Crystal  Functional  Remark  Work of separation [J/m²]
film of cubic YZn(110) on tetragonal ZnF<sub>2</sub>(100)  ML-r2SCAN+rVV10  this method failed a lab check  2.43
film of bcc Nb(111) on rhombohedral Bi<sub>2</sub>Te<sub>3</sub>(0001)  ML-r2SCAN+rVV10  this method failed a lab check  2.33
film of fcc Co(111) on bcc K(111)  ML-r2SCAN+rVV10  this method failed a lab check  1.22
film of cubic ScSe(100) on fcc Rh(110), lattice match 2  ML-r2SCAN+rVV10  this method failed a lab check  3.13
film of hexagonal Ti(0001) on brownmillerite-type Ca<sub>2</sub>Al<sub>2</sub>O<sub>5</sub>(010)  ML-r2SCAN+rVV10  this method failed a lab check  2.59
film of hexagonal GaN(10-10) on orthorhombic Rh<sub>2</sub>O<sub>3</sub>(100)  ML-r2SCAN+rVV10  this method failed a lab check  2.41
film of hexagonal Hf(0001) on rhombohedral LiTaO<sub>3</sub>(11-20)  ML-r2SCAN+rVV10  this method failed a lab check  2.74
film of fcc Al(111) on cubic BeSe(110)  ML-r2SCAN+rVV10  this method failed a lab check  0.39
I4/mmm TiAl3(112) on F-43m SiGe(110)  ML-r2SCAN+rVV10  this method failed a lab check  2.27
R-3m Sb2Te3(0001) on R-3m Pr2S2Se(0001)  ML-r2SCAN+rVV10  this method failed a lab check  0.26
film of bcc Mo(111) on cubic SiC<sub>2</sub>N<sub>4</sub>(110)  ML-r2SCAN+rVV10  this method failed a lab check  1.28
Pm-3m CuAu3(110) on R-3m Bi2Te3(0001)  ML-r2SCAN+rVV10  this method failed a lab check  1.04
film of hexagonal Mg(10-10) on cubic SiC<sub>2</sub>N<sub>4</sub>(111)  ML-r2SCAN+rVV10  this method failed a lab check  1.18
film of cubic NaF(100) on tetragonal SrMoO<sub>4</sub>(112)  ML-r2SCAN+rVV10  this method failed a lab check  0.50
film of hexagonal Dy(0001) on trigonal Pr<sub>2</sub>O<sub>2</sub>Se(0001)  ML-r2SCAN+rVV10  this method failed a lab check  1.75
Im-3m Ta(100) on Cc Cu2GeSe3(010)  ML-r2SCAN+rVV10  this method failed a lab check  3.38
P42/mnm GeO2(110) on Cmce NdOSe(110)  ML-r2SCAN+rVV10  this method failed a lab check  1.00
P63/mmc NiSb(10-10) on Fm-3m PbS(100)  ML-r2SCAN+rVV10  this method failed a lab check  0.45
film of tetragonal BiOBr(001) on rhombohedral GeSb<sub>2</sub>Te<sub>4</sub>(0001)  ML-r2SCAN+rVV10  this method failed a lab check  0.23
film of orthorhombic BaSiO<sub>3</sub>(001) on trigonal Nd<sub>2</sub>O<sub>2</sub>Se(0001), lattice match 2  ML-r2SCAN+rVV10  this method failed a lab check  0.76
film of cubic LiZn(111) on fcc Co(111)  ML-r2SCAN+rVV10  this method failed a lab check  2.32
film of tetragonal MgF<sub>2</sub>(100) on orthorhombic Ca<sub>3</sub>SiO(100)  ML-r2SCAN+rVV10  this method failed a lab check  0.66
film of HfO<sub>2</sub>(010) (Pbca) on hexagonal MoSe<sub>2</sub>(0001)  ML-r2SCAN+rVV10  this method failed a lab check  0.41
film of orthorhombic Si<sub>2</sub>N<sub>2</sub>O(110) on cubic BaMoO<sub>3</sub>(110)  ML-r2SCAN+rVV10  this method failed a lab check  2.12